Rough figures, taken from calculations and perturbed at random

Formula, Space group, Case, Method, Remark, Result
GeO2, P42/mnm, "B migration by the interstitial mechanism, rutile, charge +3", approximate r²SCAN, -, migration barrier (along [0 0 1]) 0.84 eV
4H-silicon carbide, -, "vacancy-assisted diffusion of substitutional oxygen on silicon sites, net charge 0, unpaired electrons: 2", approximate r²SCAN, "In r2SCAN the search met a form with two or more host atoms on other elements' sites, 5.6 eV under the path's top; The r2SCAN search in 96 sites also met a path whose top is at only about 6.6 eV; If the spin changes on the way, to 0 unpaired electrons, the barrier in r2SCAN could be as low as 5.44 eV; If the spin changes on the way, to 0 unpaired electrons, the barrier in HSE06 could be as low as 5.82 eV, or lower if opposite spins part; In r2SCAN, in the smaller cell, this record's own spin lies at only 6.23 eV at the highest saddle of the path with 0 unpaired electrons", migration barrier (within the (0 0 1) plane) 7.46 eV